Machine-learning estimates for known or invented materials (not calculations).

Crystal; Symmetry; System; Functional; Remark; Result
MnSb3(PO4)4; Pm; -; ML-r²SCAN+U; -; predicted band gap 0.33 eV
MgNi4O5; C2/m; -; ML-r²SCAN+U; without LO-TO splitting; top optical phonon 541 cm⁻¹
Ag3Ge5P6; I-43m; C_P defect, at the defect's most favorable μ limit; ML-r²SCAN+rVV10 with HSE06 band edges; further charges may be stable; formation energy with Fermi level in mid gap 2.08 eV
glassy CoSi (atomic ratio Co:Si = 36:64, ρ = 2.738 g/cm³); -; -; ML-r²SCAN+rVV10; a learned potential made the glass; formation energy 0.01 eV/atom
SrCa7Si2N8; I-4m2; -; ML-r²SCAN; -; predicted band gap 1.98 eV
crystalline IrPtN2 in contact with a-HfO2, with 4.5 O/nm² at the interface; -; -; ML-r²SCAN; a learned potential made the glass; unrelaxed work of separation 2.88 J/m²
C12H8MnN8; P21; -; ML-r²SCAN+rVV10; without LO-TO splitting; top optical phonon 3226 cm⁻¹
KTaO3–PbSn0.25Zr0.75O3 heterointerface on BaTiO3(001); -; -; an ML model of a dielectric-dependent hybrid with spin–orbit coupling; this method failed a lab check; electron barrier from the first layer into the second 0.28 eV
Ni3O4; Cmmm; -; ML-r²SCAN+U; -; mean electron mass 1.03 electron masses
SrZr3N3S2F; Amm2; -; ML-HSE; -; predicted band gap 2.17 eV
Fm-3m RbI(100) on I-42d AgGaSe2(101); -; -; ML-r²SCAN+rVV10; this method failed a lab check; work of separation 0.25 J/m²
AgHg7Cd16Se16S8; P1; -; ML-r²SCAN+rVV10; -; predicted band gap 0.00 eV